Estimated by a model fitted to DFT

crystal	space group	system	functional	result
monoclinic hafnium(IV) oxide	-	Te_O–Y_Hf center	estimated HSE06 hybrid DFT	binding energy (positive if they attract) (Te_O(+4) + Y_Hf(-1) → Te_O–Y_Hf(+3)) 1.37 eV
4H-carborundum	-	pair made of substitutional In on the C site and substitutional vanadium on the C site	ML-estimated HSE06 hybrid DFT	binding energy (positive if they attract) (Fermi level at the conduction band's bottom) -0.01 eV
wurtzite AlN	P63mc	Ti on Al's site next to interstitial C	ML-estimated HSE06 hybrid DFT	binding energy (positive if they attract) (Ti_Al(0) + C_i(0) → Ti_Al–C_i(0)) 1.65 eV
wurtzite GaN	P63mc	Ag on Ga's site next to C on Ga's site	ML-predicted HSE06 hybrid DFT	binding energy (positive if they attract) (Ag_Ga(0) + C_Ga(+1) → Ag_Ga–C_Ga(+1)) 1.27 eV
α-aluminum(III) oxide	-	Ca_Al–Beᵢ center	ML-HSE06 hybrid DFT	binding energy (positive if they attract) (between neutral defects) 5 eV
diamond cubic elemental silicon	Fd3̄m, cubic	Ag_Si–Va_Si center	ML-HSE06 hybrid DFT	binding energy (positive if they attract) (Fermi level at the valence band's top) 2.77 eV
low quartz (silicon(IV) oxide)	-	Be_Si–Kᵢ center	ML-HSE06 hybrid DFT	binding energy (positive if they attract) (between neutral defects) 7.33 eV